Estimates, from a fitted model

# ML-estimated band gap [eV]; ML-estimated Young's modulus E [GPa]; ML-estimated highest optical mode frequency [cm-1]; ML-estimated polycrystalline shear modulus [gigapascals]
Sr3V2(SeO4)4 = 2.74, 66, 942, 25.7
Cs2RuI6 = 1.10, 14, 196, 5.3
Dy2HfS5 = 1.46, 120, 376, 48.3
LuInS3 = 2.29, 60, 342, 22.9
Ga1.97Al0.03ZnSe4 = 2.48, 69, 297, 27.4
Te0.8O0.2 (No. 152) = 0.75, 41, 411, 16.3
CsAsS2 = 2.63, 17, 395, 6.6
Sn3PS4H0.6Br2.4 = 2.40, 23, 991, 9.4
Gd0.48Y0.52AlO3 = 7.06, 280, 768, 116
TeSe0.95S0.05O4 = 3.67, 48, 885, 18.6
GeTe0.99S0.01Se = 1.03, 30, 305, 12.0
Gd4Ti3O12 = 3.95, 240, 750, 91
SrMgBiCl = 1.10, 47, 254, 19.4
LaCaTeO = 1.96, 78, 418, 30.2
Zn0.92Fe0.08S = 3.16, 80, 336, 31.3
Eu2Se4O11 = 2.84, 53, 881, 20.7